Predictions of a model fitted to DFT for materials that may not exist:

Within ML-r2SCAN, La2Rh4AlSi3 [P-4m2] is found to have a lowest principal unscreened plasma frequency of 2.62 eV.
Within ML-r2SCAN, Sr$_{9}$La$_{6}$Ni$_{5}$Rh$_{5}$ [R-3m, rhombohedral] is found to have a width of the photon-energy range with hyperbolic dispersion of 0.000 eV.
Within ML-r2SCAN, YZn$_{2}$Ga$_{9}$CuAs [P1, triclinic] is found to have a (ρλ)_max (worst transport axis) of 25.9 ×10⁻¹⁶ Ω m².
Al$_{6}$Si$_{3}$Ni$_{6}$Mo$_{4}$W$_{2}$ [Imm2, orthorhombic] was studied in ML-r2SCAN, where its Im(ε) at 633 nm equals 23.8.
Ca$_{4}$PtO$_{6}$ [R-3c, rhombohedral] was studied in ML-r2SCAN, where its n equals 2.09.
Within ML-r²SCAN+rVV10, P-6m2 MoP (10-10)/R-3m MgCN$_{2}$ (01-12) is found to have a shortest film–substrate distance of 1.91 Å.
Ba$_{5}$SrGa$_{6}$Pt$_{5}$ [R-3m, rhombohedral] was studied in ML-r2SCAN, where its total DOS at the Fermi energy calculated with SOC equals 0.556 per eV per atom.
Within ML-r2SCAN, ScIrAl [R-3m, rhombohedral] is found to have a minimum reflectance of the dip of 45.8 %.
Within ML-r²SCAN+rVV10, C$_{12}$H$_{32}$Se$_{2}$Ge$_{4}$ [P-1, triclinic] is found to have an elastic modulus of 11.6 GPa.
Within ML-HSEsol, Cs$_{4}$AgSb$_{2}$Cl$_{12}$ [P4/mmm, tetragonal] is found to have a density ρ of 3.74 g/cc.
Within ML-r2SCAN, In5As2PS3 [Pmm2] is found to have a maximum polar-mode LO frequency ω$_{LO}$ of 358 cm^-1.
Zr$_{5}$Si$_{2}$Bi$_{2}$ [Cmce, orthorhombic] was studied in ML-r2SCAN, where its ΔE$_{f}$ with SOC equals -0.75 eV atom⁻¹.
Within ML-r2SCAN, Ca4TaSi2Pt4Rh3 [P4/mmm] is found to have an ε″ (interband, 0.75 eV) of 42.8.
ZrAl$_{2}$In$_{6}$ [P6/mmm, hexagonal] was studied in ML-r2SCAN, where its density ρ equals 6.72 g/cc.
Within ML-r2SCAN, Li$_{4}$Ba$_{3}$P$_{4}$ [Immm, orthorhombic] is found to have a universal anisotropy index A^U of 0.254.
Mg$_{8}$N$_{4}$S [F-43m, cubic] was studied in ML-r²SCAN+SOC, where its r2SCAN-calculated gap including spin-orbit effects equals 0.78 eV.